Surrogate-model predictions

Compound; Method; Work of separation [J/m²]
Pm-3m ScAl3(100) on P4/mmm NbRu(110); estimated r2SCAN+rVV10; 4.01